Machine-learning estimates, not calculations

monoclinic ZrO2, nearest-neighbor pair of a Cr_i interstitial and substitutional yttrium on the zirconium sublattice
functional: ML-HSE06
remark: shallow levels aren't counted
energy of the +3/+2 transition below the conduction band bottom: 5.01 eV

zinc-blende GaP, Be on Ga's site next to Nb on Ga's site
functional: ML-predicted HSE06
remark: shallow levels aren't counted
transition level below conduction band (0/-1): 0.81 eV

zinc-blende ZnS, nearest-neighbor pair of interstitial Na and B in place of one Zn atom
functional: ML-predicted HSE06
remark: shallow levels aren't counted
ε(+2/0) measured down from the conduction band edge: 0.8 eV

CuAu-I ordered InGaAs2 (P-4m2), substitutional tungsten on the gallium sublattice next to interstitial hydrogen, an ordered alloy
functional: ML-predicted HSE06
remark: shallow levels aren't counted
+1/0 transition level relative to the CBM (downward): 0.12 eV

wurtzite GaN (P63mc), Si on Ga's site next to a vacancy of N
functional: ML-HSE06
remark: shallow levels aren't counted
E_C − ε(+2/+1): 0.77 eV

beta-Ga2O3, P on Ga's site next to interstitial Cr
functional: ML-estimated HSE06
remark: shallow levels aren't counted
depth of the +2/+1 level below the CBM: 0.99 eV

corundum (Al2O3), one Si atom in place of a host Al atom next to one Sn atom in place of a host Al atom
functional: ML-HSE06
remark: shallow levels aren't counted
0/-2 level below the conduction band minimum: 1.22 eV

InGaZnO4 (P2/m), Re substituting for In immediately neighbouring a single Al atom replacing In, an ordered alloy
functional: ML-predicted HSE06
remark: shallow levels aren't counted
ε(+3/+2) measured down from the conduction band edge: 1.18 eV